Throughout this document, values are a machine-learned model's estimates of what the named functional would produce, not calculations or measurements. Some random noise has been added.

When a layer of Sn(100) on a substrate of rock salt-type HfN(001) with Si at 12.5 atoms per nm² sandwiched between them (remark: not checked against measurements) is treated with surrogate r2SCAN, the relaxed separation energy per unit area is 0.85 J/m2.
In this work, the relaxed separation work (lower of the values for leaving the impurity on the film or on the substrate) for Al-ended 211 MAX-type Ti2AlC(0001) coated with Sr(111), with an amount of H equivalent to 2.00 ML at the boundary (remark: not checked against measurements) at the surrogate r2SCAN level is 0.5 J/m2.
We report the surrogate r2SCAN film-substrate work of separation (including relaxation, with the impurity remaining on the surface where it is more stable) for the Ce(111)-on-TiSi2(111) (C54 type) interface carrying 5.2e14 B atoms per square centimetre (remark: not checked against measurements) as about 2.5 J/m2.
The entry for an interface holding a sheet density of 1.0e15 B atoms per cm² between Nb(110) and rock salt-type TiN(001) (remark: not checked against measurements) records the surrogate r2SCAN relaxed interfacial work of separation as 2.19 J/m2.
In surrogate r²SCAN+rVV10, the relaxed work of separation (impurity left on the energetically preferred surface) associated with Pb(001) on calcium hexaboride-type LaB6(111) with 8.7e14 Cl atoms per square centimetre trapped beneath the film (remark: this method has passed no lab check, and failed one on pairs that react) is 0.70 J/m2.
For Sc(0001)/Ta-ended CuAl2-type Ta2B(001) with 4.0 H atoms per square nanometre between film and substrate (remark: not checked against measurements), the work of separation at the surrogate r2SCAN level of theory is 2.97 J/m2.
Question: For fluorite-type NiSi2(110) coated with TiN(001), with P at 0.11 monolayer coverage at the boundary (remark: this method has passed no lab check, and failed one on pairs that react), what is the work of separation after relaxation in surrogate r²SCAN+rVV10? Answer: 1.2 J/m2.
According to surrogate r²SCAN+rVV10, the relaxed work of separation (impurity left on the energetically preferred surface) for a film of Pt(001) on matlockite-type BiOCl(001) with a sheet density of 7.9e14 Zr atoms per cm² at the interface (remark: this method failed a lab check: a work of adhesion's change between two substrates) equals about 1.30 J/m2.
Density functional theory with surrogate r²SCAN+rVV10 puts the relaxed work of separation for a layer of Mo(110) on a substrate of N-ended ε-Fe2N-type Ta2N(11-21) with N impurities at 7.8e14 cm⁻² sandwiched between them (remark: this method has passed no lab check, and failed one on pairs that react) at 3.4 J/m2.
[surrogate r2SCAN] The work of adhesion (energy per area to part the interface into relaxed surfaces, leaving the impurity where the energy is lower) for caesium chloride-type RuSi(110) covered first with 2/3 ML of B and then with Au(001) (remark: not checked against measurements) is about 2.0 J/m2.
In surrogate r²SCAN+rVV10, the interfacial work of separation associated with Sn(100) deposited over a sheet density of 1.2e15 B atoms per cm² on rock salt-type KCl(001) (remark: this method failed a lab check: a work of adhesion's change between two substrates) is 0.5 J/m2.
In this work, the relaxed separation work for the Ni(111)/rutile-type IrO2(110) interface after the addition of H impurities at 1.4e15 cm⁻² (remark: this method has passed no lab check, and failed one on pairs that react) at the surrogate r²SCAN+rVV10 level is about 1.2 J/m2.
In the case of the interface between Au(001) and zircon-type ZrSiO4(101) containing H at 9.1 atoms per nm² (remark: this method failed a lab check: a work of adhesion's change between two substrates), the work of separation after relaxation from surrogate r²SCAN+rVV10 is 0.7 J/m2.
Next is CuZn(110) bonded to Zr-ended 211 MAX-type Zr2SnC(0001) with Zr at a dose of 9.2e14 cm^-2 in between (remark: this method has passed no lab check, and failed one on pairs that react), where surrogate r²SCAN+rVV10 puts the impurity-modified work of separation at 3.61 J/m2.
We consider Os(0001) on fluorite-type CaF2(111) with N at 0.38 monolayer coverage between them (remark: this method failed a lab check: a work of adhesion's change between two substrates), for which the surrogate r²SCAN+rVV10 relaxed work of separation (impurity left on the energetically preferred surface) is 0.51 J/m2.
According to surrogate r²SCAN+rVV10, the separation energy per unit area (after relaxation, impurity kept on the side that minimizes the energy) for RuAl(110) in contact with B-ended aluminium diboride-type ZrB2(0001) across an interface containing F at 0.75 monolayer coverage (remark: this method has passed no lab check, and failed one on pairs that react) equals 0.3 J/m2.
In the case of the NiAl(110)/CrB-type VB(101) junction incorporating C at a dose of 8.9e14 cm^-2 (remark: not checked against measurements), the work of separation (relaxed, with the impurity staying on whichever surface gives the lower energy) from surrogate r2SCAN is 2.0 J/m2.
